# Approximate values from a learned model for possibly hypothetical materials (not simulated directly)

When V_{As} in ordered GaAs0.5P0.5 [P63mc] is calculated with ML-r2SCAN+rVV10 with HSE06 band edges (remark: further charges may be stable), the (−/0) defect level above the top of the valence band is 0.72 eV.
We ran ML-r2SCAN with HSE06 band edges on Na_{Ni} in Na2NiScO4 [P-1] (remark: further charges may be stable) and found that its (−/0) defect level above the top of the valence band is 0.65 eV.
We ran ML-DD-RSH-CAM on Te_{Mg} in MgBeTe2 [I-42d] (remark: further charges may be stable) and found that its (−/0) defect level above the top of the valence band is 2.08 eV.
We ran ML-DFT-HSE06 on N on S's site in ZrS2 [R-3m] (remark: further charges may be stable) and found that its (−/0) defect level above the top of the valence band is 0.04 eV.
When As_{Se} in IrSbSe [P213] is calculated with ML-r2SCAN with HSE06 band edges (remark: further charges may be stable), the (−/0) defect level above the top of the valence band is 0.05 eV.
When Al_{Si} in olivine-type Ca2SiSe4 is calculated with ML-r2SCAN+rVV10 with HSE06 band edges (remark: further charges may be stable), the (−/0) defect level above the top of the valence band is 0.74 eV.
We ran ML-r2SCAN with HSE06 band edges on Mo on Cu's site in Cu2AlBSe4 [I-4] (remark: further charges may be stable) and found that its (−/0) defect level above the top of the valence band is 1.80 eV.
We ran ML-r2SCAN with HSE06 band edges on Al on Sn's site in Sn7GeO16 [Immm] (remark: further charges may be stable) and found that its (−/0) defect level above the top of the valence band is 0.96 eV.
We ran ML-DD-RSH-CAM on F_{S} in gallium(II) sulfide [P63/mmc] (remark: further charges may be stable) and found that its (−/0) defect level above the top of the valence band is 1.70 eV.
When Te_{Sb} in KSb [P21/c] is calculated with ML-r2SCAN+rVV10 with HSE06 band edges (remark: further charges may be stable), the (−/0) defect level above the top of the valence band is 0.87 eV.
We ran ML-DFT-HSE06 on Ta_{Fe} in iron(III) tantalate [I41md] (remark: further charges may be stable) and found that its (−/0) defect level above the top of the valence band is 3.27 eV.
When Li on Ca's site in Ca2Al2O5 [Ima2] is calculated with ML-DFT-HSE06 (remark: further charges may be stable), the (−/0) defect level above the top of the valence band is 0.49 eV.